* NiRuSbO6 (P-31c): ML-r2SCAN+U B0 152 GPa
* Cs2Zr(BO3)2 (R-3m): ML-r2SCAN+rVV10 B0 77 GPa
* Pd5Sb (C2/m): ML-PBEsol B0 181 GPa
* Mg8Hg3CdS12 (P1): ML-r²SCAN B0 58 GPa
* AsSeCl (F-43m): ML-r2SCAN+rVV10 B0 23.6 GPa
* Fe3CrO8 (P2): ML-r2SCAN+U B0 189 GPa
* MnAl2Zn4Cu13Sn4 (Pca21): ML-r²SCAN B0 115 GPa
* Sc20Zn15Re2W3 (P4/m): ML-r²SCAN B0 94 GPa